| Crystal | Symmetry | Functional | Result |
|---|---|---|---|
| NbV20Cr16Cu3 intermetallic | P-4 | ML-DFT-r2SCAN | bandwidth of spin-wave excitations 752 meV |
| Cs2NbI5F | I4mm | ML-r²SCAN+rVV10 shifted to the HSE06 gap | real part of the refractive index at 589 nm with the electric field perpendicular to c 2.22 |
| Sc3ZrRh intermetallic | C2/m | ML-DFT-r2SCAN | imaginary part of the dielectric constant due to interband transitions at 1.5 eV 23.7 |
| SrNaSF | P4/nmm | ML-DFT-r2SCAN | IR intensity of the most intense mode 381 km/mol |
| rubidium cobalt platinum selenide Rb6Co3PtSe7 | I-42m | ML-DFT-r2SCAN | mean-field critical temperature 405 K |
| HfTaVO6 | P42nm | ML-r²SCAN+U | elastic stiffness C44 93.2 GPa |
| hafnium selenide HfSe3 | P21/m | ML-r²SCAN+rVV10 | estimated lowest direct bandgap including spin-orbit interaction 0.68 eV |
| Pt2NiIr3Ga4 intermetallic | P-4m2 | ML-DFT-r2SCAN | Ranganathan–Ostoja-Starzewski anisotropy index 0.48 |